Within ML-r²SCAN+rVV10, α-Al (111)/tetragonal PdS (110) (remark: this method failed a lab check) is found to have a work of separation of 1.96 J/m².

Within ML-r²SCAN+rVV10, trigonal SiO2 (10-10)/monoclinic SrNb2O6 (101) (remark: this method failed a lab check) is found to have a work of separation of 2.41 J/m².

tetragonal LaOF (100)/cubic Ag2O (110) was studied in ML-r²SCAN+rVV10 (remark: this method failed a lab check), where its work of separation equals 1.28 J/m².

P63/mmc Zr2InN(0001) on P21/c Sr2B2O5(001) was studied in ML-r²SCAN+rVV10 (remark: this method failed a lab check), where its work of separation equals 1.21 J/m².

TiO2 (112) [I41/amd]/perovskite GdScO3 (100) was studied in ML-r²SCAN+rVV10 (remark: this method failed a lab check), where its work of separation equals 2.30 J/m².

rhombohedral Zr3O (0001)/rhombohedral Sb2TeSe2 (0001) was studied in ML-r²SCAN+rVV10 (remark: this method failed a lab check), where its work of separation equals 2.44 J/m².

Within ML-r²SCAN+rVV10, rock-salt PaN (100)/monoclinic XeF4 (10-2) (remark: this method failed a lab check) is found to have a work of separation of 6.01 J/m².

Within ML-r²SCAN+rVV10, Fddd TiSi2(001) on R-3m RbSmSe2(10-14) (remark: this method failed a lab check) is found to have a work of separation of 0.86 J/m².

Within ML-r²SCAN+rVV10, cubic LiBr (110)/rhombohedral TlErS2 (0001) (remark: this method failed a lab check) is found to have a work of separation of 0.23 J/m².

Pbcn V2C(010) on Cmcm YGe(001) was studied in ML-r²SCAN+rVV10 (remark: this method failed a lab check), where its work of separation equals 3.01 J/m².

rhombohedral YOF (0001)/rhombohedral RbHoSe2 (0001) was studied in ML-r²SCAN+rVV10 (remark: this method failed a lab check), where its work of separation equals 0.18 J/m².

orthorhombic Sb2Se3 (101)/P-AuBr (001), coincidence cell 2 was studied in ML-r²SCAN+rVV10 (remark: this method failed a lab check), where its work of separation equals 0.17 J/m².